At the ML-r2SCAN level, MgCl5Zn6 (Immm) shows a formation energy of -0.74 eV per atom. According to ML-r2SCAN, amorphous Si<sub>68</sub>C<sub>14</sub>N<sub>9</sub>B<sub>9</sub> (2.811 g/cc) (remark: a learned potential made the glass) has a static dielectric constant ε<sub>0</sub> of 18.8.